Learned estimates of DFT results

Calculations on the (10-11) rhombohedral Zn3AtO6 surface in R-3, No. 148 with ML-RPBE yield an adsorption energy of Cl by RPBE of 0.34 eV.
Calculations on the (112) surface of Mg2ZnMoO6 in I4/m with an ML model of the study of adsorption in HSE06 (starting from r2SCAN's structures) yield an adsorption energy of OH by HSE06 of 1.14 eV.
Calculations on the (101) orthorhombic Fe3GaAs2 surface in Pnma, No. 62 with ML-RPBE yield an adsorption energy of H by RPBE of -0.41 eV.
With ML-RPBE, we obtain for the (101) tetragonal NdPtSb2 surface in P4/nmm, No. 129 an adsorption energy of H by RPBE of -0.20 eV.
Calculations on the (001) surface of Ag2ZnSnTe4 in I-42m with ML-RPBE yield an adsorption energy of OH by RPBE of 1.16 eV.
Calculations on the (21-30) hexagonal Ba4Ga5 surface in P63/mmc, No. 194 with ML-RPBE yield an adsorption energy of H by RPBE of -0.35 eV.
With ML-RPBE, we obtain for the (031) monoclinic La2Rh4IrB4 surface in Pm, No. 6 an adsorption energy of N by RPBE of -0.95 eV.
With ML-BEEF-vdW, on RPBE's structures, we obtain for the (170) orthorhombic Tb3Tl5 surface in Cmcm, No. 63 an adsorption energy of COOH by BEEF-vdW of -1.76 eV.
Calculations on the (0001) rhombohedral Zr2NbPd8Al surface in R3m, No. 160 with an ML model of the study of adsorption in HSE06 (starting from r2SCAN's structures) yield an adsorption energy of OH by HSE06 of -0.77 eV.
With ML-RPBE, we obtain for the (010) orthorhombic Cs5SnBi2P surface in Pnma, No. 62 an adsorption energy of N by RPBE of 1.13 eV.
Calculations on the (001) tetragonal TaCoNi2 surface in P4/mmm, No. 123 with an ML model of the study of adsorption in HSE06 (starting from r2SCAN's structures) yield an adsorption energy of OH by HSE06 of -1.39 eV.
Calculations on the (001) orthorhombic Ni4ZnO5 surface in Immm, No. 71 with an ML model of the study of adsorption in HSE06+D4 (starting from r2SCAN+rVV10's structures) yield an adsorption energy of Cl by HSE06+D4 of 0.58 eV.
With ML-DFT (r2SCAN), we obtain for the (001) orthorhombic LaMnSi surface in Pnma, No. 62 an adsorption energy of H by r2SCAN of -0.73 eV.
Calculations on the (10-10) hexagonal Zr5B4 surface in P63/mcm, No. 193 with ML-RPBE yield an adsorption energy of Cl by RPBE of -2.77 eV.
With an ML model of the study of adsorption in HSE06+D4 (starting from r2SCAN's structures), we obtain for the (101) surface of CaMg3Ge2 in Pnma an adsorption energy of Cl by HSE06+D4 of -2.67 eV.
With ML-RPBE, we obtain for the (102) tetragonal MgFeGa surface in P4/nmm, No. 129 an adsorption energy of O by RPBE of -1.15 eV.
With ML-BEEF-vdW, on RPBE's structures, we obtain for the (131) orthorhombic ZrGa2 surface in Cmcm, No. 63 an adsorption energy of O by BEEF-vdW of -1.61 eV.
Calculations on the (110) orthorhombic CuSi2 surface in Pmmn, No. 59 with an ML model of the study of adsorption in HSE06+D4 (starting from r2SCAN's structures) yield an adsorption energy of H by HSE06+D4 of -0.41 eV.
With ML-DFT (r2SCAN), we obtain for the (10-110) rhombohedral Sc5CN4 surface in R-3m, No. 166 an adsorption energy of F by r2SCAN of -1.60 eV.
With an ML model of the study of adsorption in HSE06+D4 (starting from r2SCAN's structures), we obtain for the (111) orthorhombic Ba4LiAlGa3N7 surface in P21212, No. 18 an adsorption energy of F by HSE06+D4 of -1.67 eV.
With ML-RPBE, we obtain for the (10-1) monoclinic Sr3In2As4 surface in C2/c, No. 15 an adsorption energy of O by RPBE of 0.37 eV.
Calculations on the (100) cubic NbC surface in Fm-3m, No. 225 with ML-RPBE yield an adsorption energy of O by RPBE of 0.07 eV.
With an ML model of the study of adsorption in HSE06 (starting from r2SCAN's structures), we obtain for the (100) cubic Si2SbPt2 surface in P213, No. 198 an adsorption energy of H by HSE06 of -0.42 eV.
Calculations on the (100) surface of SnZnVF7 in P21/c with an ML model of the study of adsorption in HSE06+D4 (starting from r2SCAN+rVV10's structures) yield an adsorption energy of CO by HSE06+D4 of -0.25 eV.